Properties predicted by machine learning for materials that may not exist:

[ML-r2SCAN + SOC] KNH2SeO3 (space group Pbcm, No. 57): SOC-corrected r2SCAN band gap = 4.69 eV
[ML-r2SCAN + SOC] FrRhO2 (space group Cmcm, No. 63): SOC-corrected r2SCAN band gap = 1.12 eV
[ML-r2SCAN + SOC] BaAu2GeS4 (space group I222, No. 23): SOC-corrected r2SCAN band gap = 0.96 eV
[ML-r2SCAN + SOC] KLuZr2O6 (space group C2/c, No. 15): SOC-corrected r2SCAN band gap = 4.67 eV
[ML-r2SCAN + SOC] NaLi4V2O6F3 (space group P21/m, No. 11): SOC-corrected r2SCAN band gap = 3.20 eV
[ML-r2SCAN + SOC] ordered YAgS0.5Se1.5 (space group Cm, No. 8): SOC-corrected r2SCAN band gap = 1.30 eV
[ML-r2SCAN + SOC] RbAg2ScF6 (space group C2/c, No. 15): SOC-corrected r2SCAN band gap = 2.58 eV
[ML-r2SCAN + SOC] Sr2Cu2ThS5 (space group C2/m, No. 12): SOC-corrected r2SCAN band gap = 1.06 eV
[ML-r2SCAN + SOC] MgAlON (space group Pca21): SOC-corrected r2SCAN band gap = 3.67 eV
[ML-r2SCAN + SOC] ordered Cs0.5Li0.5Br (space group P4/nmm, No. 129): SOC-corrected r2SCAN band gap = 5.07 eV
[ML-r2SCAN + SOC] HgMoBr4O4 (space group Cmme, No. 67): SOC-corrected r2SCAN band gap = 1.40 eV
[ML-r2SCAN + SOC] Ni3Ga2O6 (space group I4/mmm, No. 139): SOC-corrected r2SCAN band gap = 1.50 eV
[ML-r2SCAN + SOC] MnGaSi (space group I4mm, No. 107): SOC-corrected r2SCAN band gap = 0.73 eV
[ML-r2SCAN + SOC] MgAs2O4 (space group P42/mbc): SOC-corrected r2SCAN band gap = 3.50 eV
[ML-r2SCAN + SOC] Cs2Sn3Cl8 (space group C2/m): SOC-corrected r2SCAN band gap = 3.13 eV
[ML-r2SCAN + SOC] Ba4GeTi3O12 (space group R-3m, No. 166): SOC-corrected r2SCAN band gap = 2.87 eV